Predictions of a model fitted to DFT (not simulated directly)

ML-r²SCAN run on KMn8O16 (potassium manganese oxide) (P1, no. 1) finished: static ε_r = 14.6